According to ML-r2SCAN+U, Fe2Zr8O19 (P-1) has a Young's modulus of 226 GPa. According to ML-DFT (r2SCAN), BeAl15Fe3Ir16 (P-4) has a Young's modulus of 311 GPa. At the ML-DFT (r2SCAN) level, KAlSe$_{2}$ (#9) shows a Young's modulus of 26.0 GPa. According to ML-DFT (r2SCAN), La$_{3}$BeAl$_{3}$S (#156) has a Young's modulus of 99 GPa. At the ML-r2SCAN+U level, InWO$_{4}$ (#65) shows a Young's modulus of 244 GPa. According to ML-DFT (r2SCAN), TiTc$_{2}$S (#225) has a Young's modulus of 304 GPa. According to ML-DFT (r2SCAN), BaYAgTe3 (Cmcm) has a Young's modulus of 47.8 GPa. At the ML-DFT (r2SCAN) level, Ti$_{2}$MoN$_{3}$ (#71) shows a Young's modulus of 426 GPa. According to ML-DFT (r2SCAN), BaY3ZnCrFe11Si (P4/mmm) has a Young's modulus of 95 GPa. According to ML-r2SCAN+rVV10, Ca8P5F (P1) has a Young's modulus of 75 GPa. At the ML-DFT (r2SCAN) level, lead niobate (PbNb$_{2}$O$_{6}$) (#225) shows a Young's modulus of 267 GPa. According to ML-r2SCAN+rVV10, Ba2YMgTe2S3 (P21/m) has a Young's modulus of 58 GPa.